The ML-estimated enthalpy of formation associated with B3Pd is -0.04 eV/atom.
The ML-estimated enthalpy of formation associated with La3CrInO2 is -1.95 eV/atom.
The ML-estimated enthalpy of formation associated with tetragonal CuI2 (I4_1/acd, no. 142) is -0.26 eV/atom.
The ML-estimated enthalpy of formation associated with BrCl is -0.08 eV/atom.
The ML-estimated enthalpy of formation associated with Cr9Ni26 is 0.05 eV/atom.
The ML-estimated enthalpy of formation associated with KCaO2 is -2.22 eV/atom.
The ML-estimated enthalpy of formation associated with orthorhombic BiSBr0.26Cl0.74 (Pnma, no. 62) is -0.67 eV/atom.
The ML-estimated enthalpy of formation associated with CuHgBr4 is -0.50 eV/atom.